ML-r2SCAN meta-GGA gives melt-quenched amorphous Zn0.66B0.28Lu0.06O1.17 (remark: a learned potential made the glass) a dielectric constant κ (static) of 10.4.